Machine-learning estimates, not calculations

When Nb₃Te(111) deposited on Ge₂Sb₂Te₅(0001) is calculated with ML-estimated r2SCAN+rVV10 (remark: this method failed a lab check: work of separation), the work of interfacial separation is 2.49 J m⁻².
When Nb₄O₅(201) deposited on RbLuO₂(0001) is calculated with ML-estimated r2SCAN+rVV10 (remark: this method failed a lab check: work of separation), the work of interfacial separation is 0.35 J m⁻².
When Pb(111) on B2O3(01−11) (trigonal boria structure) is calculated with ML-estimated r2SCAN+rVV10 (remark: this method failed a lab check: a work of adhesion's change between two substrates), the work of separation (WoS) is 0.27 J m⁻².
We ran ML-estimated r2SCAN+rVV10 on PdGa(110) deposited on CsPbF₃(100) (remark: this method failed a lab check: work of separation) and found that its work of interfacial separation is 0.64 J m⁻².
We ran ML-estimated r2SCAN+rVV10 on Pm-3m LuPd(111) on Fm-3m PaAs(100) and found that its work of interfacial separation is 2.23 J m⁻².
When Ta₂N(112̄1̄) deposited on Sn(100) is calculated with ML-estimated r2SCAN+rVV10, the work of interfacial separation is 2.41 J m⁻².
When MnPt(001) deposited on SrTl(110) is calculated with ML-estimated r2SCAN+rVV10, the work of interfacial separation is 2.28 J m⁻².
We ran ML-estimated r2SCAN+rVV10 on CoGe(001) deposited on Nd(0001) and found that its work of interfacial separation is 3.61 J m⁻².